Approximate values from a learned model (not first-principles results)

We ran ML-r²SCAN+rVV10 and r²SCAN on Rb2Fr2SO (R-3m, #166) and found that its electron Frohlich coupling is 2.28.

When SnRbCs4SO3F4 (P2_1/c, #14) is calculated with ML-DFT-r2SCAN, the electron Frohlich coupling is 7.3.

We ran ML-DFT-r2SCAN on Ga2S3 (R-3c, #167) and found that its electron Frohlich coupling is 0.60.

When La3TaO7 (C2221) is calculated with ML-DFT-r2SCAN, the electron Frohlich coupling is 3.52.

We ran ML-DFT-r2SCAN on Sr2VN3 (Cmce) and found that its electron Frohlich coupling is 1.66.

We ran ML-DFT-r2SCAN on Ba7RuB6Se18 (R-3, #148) and found that its electron Frohlich coupling is 3.59.

We ran ML-DFT-r2SCAN on Ag2CdGeS4 (I-42m) and found that its electron Frohlich coupling is 0.42.

When Ga(NH3)(NH2)F2 (P21/c) is calculated with ML-r²SCAN+rVV10 and r²SCAN, the electron Frohlich coupling is 2.48.